Approximate values from a learned model for possibly hypothetical materials (not calculations):

| formula | space group | case | theory | remark | ionization energy [eV] |
|---|---|---|---|---|---|
| Mg2TaNbIn2Ru2 | P21 | (10-1) surface, from the bulk band edges | ML-DFT-r2SCAN | - | 4.01 |
| BaZr₂F₁₀ | #15 | (101) surface plane, from the bulk band edges | ML-DFT-r2SCAN | - | 9.65 |
| TlErCl₄ | #13 | (110) surface plane, from the bulk band edges | ML-r²SCAN+rVV10 | 4f levels left out | 7.44 |
| CaMgP₂O₇ (calcium magnesium diphosphate) | #2 | (110) surface plane, from the bulk band edges | ML-DFT-r2SCAN | - | 7.81 |
| SnSi₂Te₆ | #15 | (010) surface plane, from the bulk band edges | ML-DFT-r2SCAN | - | 5.03 |
| Cd₂BeO₃ | #36 | (310) surface plane, from the bulk band edges | ML-DFT-HSE06 | - | 6.56 |
| Ag₂HfSe₃ | #12 | (401̄) surface plane, from the bulk band edges | ML-r²SCAN+rVV10 | - | 5.60 |
| Cu₂TiSe₃ | #12 | (100) surface plane, from the bulk band edges | ML-r²SCAN+rVV10 | - | 4.97 |
| RaTi₅O₁₁ | #62 | (100) surface plane, from the bulk band edges | ML-DFT-HSE06 | - | 7.47 |
| BaZnSb₂O₅ | #2 | (101̄) surface plane, from the bulk band edges | ML-DFT-HSE06 | - | 5.57 |
| Bi₃Al₅S₁₂ | #12 | (101̄) surface plane, from the bulk band edges | ML-DFT-r2SCAN | - | 6.24 |
| SrRuF6 | P-1 | (1-10) surface, from the bulk band edges | ML-DFT-r2SCAN | - | 6.95 |
| YScZrO₅ | #99 | (102) surface plane, from the bulk band edges | ML-DFT-HSE06 | - | 6.85 |
| Sr₂HgP₂ | #36 | (010) surface plane, from the bulk band edges | ML-r²SCAN+rVV10 | - | 3.17 |
| Na3AuS2 | Ibam | (121) surface, from the bulk band edges | ML-DFT-r2SCAN | - | 4.05 |
| SrCuSn4O10 | P4/ncc | (112) surface, from the bulk band edges | ML-DFT-HSE06 | - | 7.51 |
| AgTaO(TeO₃)₂ | #63 | (100) surface plane, from the bulk band edges | ML-r²SCAN+rVV10 | - | 4.87 |
| MgTa₂O₆ (magnesium ditantalate) | #60 | (010) surface plane, from the bulk band edges | ML-DFT-r2SCAN | - | 7.93 |
| Sr₂In₅As₅ | #62 | (100) surface plane, from the bulk band edges | ML-r²SCAN+rVV10 | - | 3.48 |
| SrAg₂S₂ | #62 | (210) surface plane, from the bulk band edges | ML-DFT-r2SCAN | - | 4.82 |
| Cu₂FeAlO₄ | #164 | (112̄0) surface plane, from the bulk band edges | ML-DFT-r2SCAN | - | 4.78 |
| Hf₂(PO₄)₂(SeO₄) | #9 | (010) surface plane, from the bulk band edges | ML-DFT-r2SCAN | - | 9.33 |
| Pb4La4Th5O20 | Cmcm | (110) surface, from the bulk band edges | ML-DFT-HSE06 | - | 5.08 |
| Ra₂SiO₄ | #62 | (001) surface plane, from the bulk band edges | ML-DFT-HSE06 | - | 4.90 |
| WSb₂O₆ | #31 | (100) surface plane, from the bulk band edges | ML-DFT-r2SCAN | - | 7.07 |
| Cd3Ta6Si4O26 | P-62m | (10-10) surface, from the bulk band edges | ML-DFT-HSE06 | - | 9.16 |
| CaAsO3F | P21/c | (110) surface, from the bulk band edges | ML-DFT-HSE06 | - | 8.88 |
| LiSr₂GaS₄ | #11 | (104̄) surface plane, from the bulk band edges | ML-DFT-HSE06 | - | 5.00 |
| Ca₄MgTe₅ | #166 | (101̄10) surface plane, from the bulk band edges | ML-r²SCAN+rVV10 | - | 4.79 |
| HgZn₄Se₅ | #119 | (1110) surface plane, from the bulk band edges | ML-DFT-HSE06 | - | 6.02 |
| RuTlF5 | P-1 | (01-1) surface, from the bulk band edges | ML-DFT-r2SCAN | - | 6.47 |
| Ga₃AlO₆ | #2 | (001) surface plane, from the bulk band edges | ML-DFT-HSE06 | - | 8.47 |